Estimates for ideal, clean interfaces

Formula & Functional & Remark & Result \\
\hline
CoSi(100) (P2$_1$3)/RuSe$_2$(100) (Pa$\bar{3}$) interface & estimated r2SCAN+rVV10 & this method failed a lab check: work of separation & work of separation per unit area 2.34 J/m2 \\
ZrRu(110) (Pm$\bar{3}$m)/Ca$_3$PN(100) (Pm$\bar{3}$m) interface & estimated r2SCAN+rVV10 & this method failed a lab check: work of separation & work of separation per unit area 2.13 J/m2 \\
Ca(111) coating on NiSi(210) & estimated r2SCAN+rVV10 & this method has passed no lab check, and failed one on pairs that react & interface separation energy 2.6 J/m2 \\
R-3 Pd20Te7(11-20) on P63/mmc NiSb(0001) & estimated r2SCAN+rVV10 & - & work of separation per unit area 2.96 J/m2 \\
YP(100) (Fm$\bar{3}$m)/Sn(100) (I4$_1$/amd) interface & estimated r2SCAN+rVV10 & - & work of separation per unit area 0.86 J/m2 \\
BaAg$_5$(11$\bar{2}$1) (P6/mmm)/ZnO(10$\bar{1}$0) (P6$_3$mc) interface & estimated r2SCAN+rVV10 & this method failed a lab check: work of separation & work of separation per unit area 1.4 J/m2 \\
NiB(010) (Cmcm)/PbS(100) (Fm$\bar{3}$m) interface & estimated r2SCAN+rVV10 & this method failed a lab check: work of separation & work of separation per unit area 1.21 J/m2 \\
MoB(001) (I4$_1$/amd)/Bi$_2$GeTe$_4$(0001) (R$\bar{3}$m) interface & estimated r2SCAN+rVV10 & this method failed a lab check: work of separation & work of separation per unit area 0.83 J/m2 \\
TiRu(100) (Pm$\bar{3}$m)/Sc$_3$InN(100) (Pm$\bar{3}$m) interface & estimated r2SCAN+rVV10 & - & work of separation per unit area 5.11 J/m2 \\
KZnF$_3$(110) (Pm$\bar{3}$m)/LaRhO$_3$(001) (Pnma) interface & estimated r2SCAN+rVV10 & - & work of separation per unit area 2.06 J/m2 \\
TiAl$_3$(112) (I4/mmm)/ScPO$_4$(110) (I4$_1$/amd) interface & estimated r2SCAN+rVV10 & this method failed a lab check: work of separation & work of separation per unit area 0.83 J/m2 \\
Pm-3n Nb3Au(110) on P-4m2 AlInAs2(112) [zincblende (110)] & estimated r2SCAN+rVV10 & this method failed a lab check: work of separation & work of separation per unit area 2.87 J/m2 \\
SrNbO$_3$(010) (Pnma)/Hf(0001) (P6$_3$/mmc) interface & estimated r2SCAN+rVV10 & - & work of separation per unit area 2.8 J/m2 \\
Zr(0001) (P6$_3$/mmc)/AuSn$_4$(010) (Ccce) interface & estimated r2SCAN+rVV10 & - & work of separation per unit area 2.81 J/m2 \\
Fd-3m Bi2Ru2O7(100) on Pbca HfO2(010) & estimated r2SCAN+rVV10 & this method failed a lab check: work of separation & work of separation per unit area 1.76 J/m2 \\
Mo$_5$Si$_3$(100) (I4/mcm)/LaZn$_5$(11$\bar{2}$1) (P6/mmm) interface & estimated r2SCAN+rVV10 & - & work of separation per unit area 3.54 J/m2 \\